Estimates for ideal, clean interfaces

| formula | functional | remark | result |
|---|---|---|---|
| Be(0001)/rock salt-structured NbN(110) interface | estimated r²SCAN+rVV10 | this method has passed no lab check, and failed one on pairs that react | ideal work of separation (W_sep) 3 J/m^2 |
| tetragonal Ba2ZnN2(001) covered by orthorhombic CrB(010) | estimated r²SCAN+rVV10 | this method failed a lab check: work of separation | separation work 2.4 J/m^2 |
| Pt(001)/lithiophosphate-structured Li3PO4(010) interface | estimated r²SCAN+rVV10 | this method failed a lab check: a work of adhesion's change between two substrates | ideal work of separation (W_sep) 0.76 J/m^2 |
| orthorhombic RuAs2(010) covered by orthorhombic Mo2C(101) | estimated r²SCAN+rVV10 | this method failed a lab check: work of separation | separation work 2.68 J/m^2 |
| C49 HfGe2(010) covered by cubic HfB12(111) | estimated r²SCAN+rVV10 | - | separation work 4.15 J/m^2 |
| SnSe(100) [Pnma] covered by cubic YIr2(111) | estimated r²SCAN+rVV10 | this method failed a lab check: work of separation | separation work 2.6 J/m^2 |
| hexagonal LiO(0001) covered by D03 LaMg3(111) | estimated r²SCAN+rVV10 | this method failed a lab check: work of separation | separation work 6.26 J/m^2 |
| orthorhombic PdS2(001) covered by tetragonal SrGa4(101) | estimated r²SCAN+rVV10 | this method failed a lab check: work of separation | separation work 0.94 J/m^2 |